Estimated by a model fitted to DFT

Calculations on a TaB2(0001) [P6/mmm]/Ca2V2O7(100) [P-1] stack with surrogate r2SCAN+rVV10 (remark: this method failed a lab check: work of separation) yield an ideal work of separation of 2.37 J m-2.
Calculations on a TaSb2(20-1) [C2/m]/HfW2(100) [Fd-3m] stack with surrogate r2SCAN+rVV10 yield an ideal work of separation of 3.25 J m-2.
With surrogate r2SCAN+rVV10, we obtain for a Co2MnSn(100) [Fm-3m]/Ca4As2O(101) [I4/mmm] stack (remark: this method failed a lab check: work of separation) an ideal work of separation of 1.99 J m-2.
Calculations on a TiIr3(110) [Pm-3m]/Sr(0001) [P63/mmc] stack with surrogate r2SCAN+rVV10 yield an ideal work of separation of 3 J m-2.
Calculations on a PtCoO2(0001) [R-3m]/CuInS2(101) [I-42d] stack with surrogate r2SCAN+rVV10 (remark: this method failed a lab check: work of separation) yield an ideal work of separation of 2.94 J m-2.
With surrogate r2SCAN+rVV10, we obtain for a ZrGeTe4(010) [Cmc21]/SnS(100) [Pnma] stack an ideal work of separation of 0.22 J m-2.
Calculations on a Pt3Ge2(001) [Pnma]/TiB(101) [Pnma] stack with surrogate r2SCAN+rVV10 yield an ideal work of separation of 4.18 J m-2.
Calculations on an AlN(11-20) [P63mc]/Rb2PtS2(001) [Immm] stack with surrogate r2SCAN+rVV10 yield an ideal work of separation of 0.43 J m-2.
With surrogate r2SCAN+rVV10, we obtain for litharge-structured SnO(001) covered by Re(0001) (remark: this method failed a lab check: a work of adhesion's change between two substrates) an ideal work of separation of 1.62 J m-2.
Calculations on a Na3AgO2(011) [Ibam]/Sr2TiO4(110) [I4/mmm] stack with surrogate r2SCAN+rVV10 yield an ideal work of separation of 1.06 J m-2.
Calculations on a Bi2Te3(0001) [R-3m]/BeTe(111)A [F-43m] stack with surrogate r2SCAN+rVV10 yield an ideal work of separation of 0.66 J m-2.
Calculations on a NbP(103) [I41md]/V(100) [Im-3m] stack with surrogate r2SCAN+rVV10 yield an ideal work of separation of 4.29 J m-2.